Machine-learning estimates, not calculations

NiSb(0001) [P6_3/mmc] grown on PtSe2(0001) [P-3m1] by surrogate r²SCAN+rVV10 -> work of separation per unit area 2.09 J/m2
MnAl(001) [P4/mmm] grown on LaPb3(100) [Pm-3m] by surrogate r²SCAN+rVV10 -> work of separation per unit area 2 J/m2
R-3m RbNdO2(10-14) on C2221 Y3TaO7(100) by surrogate r²SCAN+rVV10 -> work of separation per unit area 1.31 J/m2
WSi2(001) [I4/mmm] grown on RbNdSe2(10-14) [R-3m] by surrogate r²SCAN+rVV10 (remark: this method failed a lab check: work of separation) -> work of separation per unit area 0.94 J/m2
FeAl3Si2(001) [Pbcn] grown on BaNbO3(100) [Pm-3m] by surrogate r²SCAN+rVV10 -> work of separation per unit area 2.48 J/m2
Ir(001) on NiGe(111) (MnP structure) by surrogate r²SCAN+rVV10 (remark: this method has passed no lab check, and failed one on pairs that react) -> interface separation energy 4.33 J/m2
NbPd3(112) [I4/mmm] grown on Nb(111) [Im-3m] by surrogate r²SCAN+rVV10 -> work of separation per unit area 3.87 J/m2
Fm-3m Ag(111) on P3121 BeF2(10-10) by surrogate r²SCAN+rVV10 (remark: this method failed a lab check: work of separation) -> work of separation per unit area 0.42 J/m2
Y2BiO2(101) [I4/mmm] grown on LaOS(110) [Cmce] by surrogate r²SCAN+rVV10 (remark: this method failed a lab check: work of separation) -> work of separation per unit area 1.97 J/m2
Co2MnGe(111) [Fm-3m] grown on Cu3Al(021) [Pmmn] by surrogate r²SCAN+rVV10 -> work of separation per unit area 3.79 J/m2
FeAs2(010) [Pnnm] grown on ZnS(110) [F-43m] by surrogate r²SCAN+rVV10 -> work of separation per unit area 1.11 J/m2
Rb2SnCl6(111) [Fm-3m] grown on BaGeF6(11-20) [R-3m] by surrogate r²SCAN+rVV10 -> work of separation per unit area 0.33 J/m2